Surrogate-model predictions

Calculations on the nickel interstitial next to a substitutional copper impurity at the hafnium site in ferroelectric orthorhombic HfO2 with ML-estimated HSE06 (remark: shallow levels aren't counted) yield a trap level Et − Ev (3+/2+) of 0.91 eV.
With surrogate HSE06, we obtain for a substitutional selenium impurity at the oxygen site next to a substitutional beryllium impurity at the aluminum site in sapphire (Al2O3) (remark: shallow levels aren't counted) a trap level Et − Ev (5+/4+) of 0 eV.